Estimated by a model fitted to DFT

1. orthorhombic GeSe(100) on top of cubic Si(100): ML-r2SCAN+rVV10 ideal work of separation 1.02 J/m^2
2. tetragonal TiAl(110) on top of orthorhombic BaZnF4(010): ML-r2SCAN+rVV10 (remark: this method failed a lab check: work of separation) ideal work of separation 0.73 J/m^2
3. Fm-3m TbAs(100) on P63/mmc Ti3AlC2(0001): ML-r2SCAN+rVV10 ideal work of separation 2.53 J/m^2
4. I4/mmm VNi3(112) on I4/mcm Zr2Si(101): ML-r2SCAN+rVV10 ideal work of separation 4.05 J/m^2
5. hexagonal Ti2GaC(0001) on top of trigonal Sc2C(01-11): ML-r2SCAN+rVV10 ideal work of separation 3.17 J/m^2
6. hexagonal Zr5Al3C(0001) on top of cubic ZnSe(111)B: ML-r2SCAN+rVV10 (remark: this method failed a lab check: work of separation) ideal work of separation 2.13 J/m^2
7. fcc Al(111) on top of tetragonal Sr4P2O(001): ML-r2SCAN+rVV10 (remark: this method failed a lab check: work of separation) ideal work of separation 1.2 J/m^2
8. Sn(100) on Ca-ended CaZrO3(010) (orthorhombic perovskite structure): ML-r2SCAN+rVV10 (remark: this method failed a lab check: a work of adhesion's change between two substrates) ideal work of separation 0.69 J/m^2
9. hexagonal ScB2(0001) on top of orthorhombic TlI(111): ML-r2SCAN+rVV10 (remark: this method failed a lab check: work of separation) ideal work of separation 1.29 J/m^2
10. P3121 Se(10-10) on P63mc AlN(10-10): ML-r2SCAN+rVV10 ideal work of separation 0.75 J/m^2
11. hexagonal Mo2GaC(0001) on top of hexagonal SrP(10-10): ML-r2SCAN+rVV10 (remark: this method failed a lab check: work of separation) ideal work of separation 2.96 J/m^2
12. Fd-3m MgIn2S4(100) on Pnma CaMnO3(010): ML-r2SCAN+rVV10 ideal work of separation 1.45 J/m^2
13. α-Pa(101) on top of cubic CdS(110): ML-r2SCAN+rVV10 (remark: this method failed a lab check: work of separation) ideal work of separation 2.37 J/m^2
14. rhombohedral Bi3Se4(0001) on top of hexagonal CaAgAs(10-10): ML-r2SCAN+rVV10 (remark: this method failed a lab check: work of separation) ideal work of separation 0.95 J/m^2
15. fcc Rh(100) on top of tetragonal Ti3Ge(110): ML-r2SCAN+rVV10 ideal work of separation 5.04 J/m^2
16. Fm-3m SrF2(110) on I-42d ZnSnP2(101): ML-r2SCAN+rVV10 ideal work of separation 0.54 J/m^2
17. Pnma SrSnO3(001) on F-43m BAs(110): ML-r2SCAN+rVV10 ideal work of separation 2.11 J/m^2
18. P4/mmm TiAl(001) on Imma NiFe2O4(100) [spinel (110)]: ML-r2SCAN+rVV10 (remark: this method failed a lab check: work of separation) ideal work of separation 3.88 J/m^2
19. A-type Nd2O3(0001) on top of orthorhombic KCuO2(010): ML-r2SCAN+rVV10 ideal work of separation 0.58 J/m^2
20. orthorhombic ScSi(111) on top of hexagonal BeO(10-10): ML-r2SCAN+rVV10 (remark: this method failed a lab check: work of separation) ideal work of separation 0.63 J/m^2
21. Fm-3m Pt(110) on Cmc21 Ca3Ti2O7(100): ML-r2SCAN+rVV10 (remark: this method failed a lab check: work of separation) ideal work of separation 1.56 J/m^2
22. orthorhombic ZrSi(111) on top of hexagonal NbSi2(0001): ML-r2SCAN+rVV10 ideal work of separation 3.15 J/m^2
23. rhombohedral MgPSe3(0001) on top of hexagonal GaN(0001)A: ML-r2SCAN+rVV10 ideal work of separation 1.07 J/m^2
24. L12 NbIr3(110) on top of rhombohedral AgInO2(01-12): ML-r2SCAN+rVV10 (remark: this method failed a lab check: work of separation) ideal work of separation 2.15 J/m^2
25. Fm-3m Al(110) on Fm-3m Mg2Sn(111): ML-r2SCAN+rVV10 (remark: this method failed a lab check: work of separation) ideal work of separation 1.07 J/m^2
26. orthorhombic CaTiO3(010) on top of monoclinic YTaO4(001): ML-r2SCAN+rVV10 ideal work of separation 2.01 J/m^2
27. orthorhombic Nb2C(201) on top of hexagonal Pm(0001): ML-r2SCAN+rVV10 ideal work of separation 3.18 J/m^2
28. film of Os(0001) on ThO2(110) (fluorite type): ML-r2SCAN+rVV10 (remark: this method failed a lab check: a work of adhesion's change between two substrates) ideal work of separation 1.11 J/m^2
29. cubic SrF2(110) on top of tetragonal Ga2AsP(112) [zincblende (110)]: ML-r2SCAN+rVV10 ideal work of separation 0.74 J/m^2
30. Pn-3m SiC2N4(100) on I4/mmm Na4OI2(001): ML-r2SCAN+rVV10 ideal work of separation 0.36 J/m^2
31. monoclinic Nb2O5(100) on top of orthorhombic BeSiN2(100): ML-r2SCAN+rVV10 ideal work of separation 2.62 J/m^2
32. Pnma Co2Si(100) on Fd-3m Bi2Ir2O7(100): ML-r2SCAN+rVV10 ideal work of separation 2.71 J/m^2